ML estimates for possibly hypothetical materials (not calculations).

formula & space group & theory & electrical resistivity at 300 K [uOhm cm] \\
\hline
Zr3Cu8Ni2Pd9 & Pnma & ML-r2SCAN & 19.3 \\
La3Ni4B4C3 & #139 & ML-r2SCAN & 30.9 \\
Bi4Sb3S & #6 & ML-PBEsol & 66 \\
Co7NiSi16 & #225 & ML-r2SCAN & 8.7 \\
ThNi & Imm2 & ML-PBEsol with spin–orbit coupling & 35.7 \\
LaMg2Ti2GaSiGe & #143 & ML-r2SCAN & 88 \\
V2Fe8Co2Rh & #156 & ML-r2SCAN & 29.2 \\
FeTi3Be16Y4 & #215 & ML-r2SCAN & 60 \\
HfZr4C5 & #139 & ML-PBEsol with spin–orbit coupling & 17.2 \\
SrScCu3 & #107 & ML-PBEsol with spin–orbit coupling & 26.4 \\
KNi2P2 & #139 & ML-r2SCAN & 24.6 \\
ScV2 & #74 & ML-r2SCAN & 103 \\
Zr2Se & #194 & ML-r2SCAN & 62 \\
MgFe3Ru4 & #139 & ML-r2SCAN & 34.6 \\
Ba2Nb2O5N & Pm & ML-r2SCAN & 27.4 \\
PuBi & Fm-3m & ML-PBEsol & 57 \\
La3Pd2Ge4 & #12 & ML-r2SCAN & 85 \\
TaIn3 & #139 & ML-r2SCAN & 35.1 \\
Zr8Sn4CP3 & #164 & ML-r2SCAN & 28.2 \\
RaAlZn4Sb5 & C2 & ML-PBEsol with spin–orbit coupling & 76 \\
Hf6Ti3Ge5 & Cmcm & ML-r2SCAN & 68 \\
Sc3SnP & #221 & ML-r2SCAN & 47 \\
Hf6SN4 & #146 & ML-PBEsol & 70 \\
GdPt3B & Pm-3m & ML-r2SCAN & 27.0 \\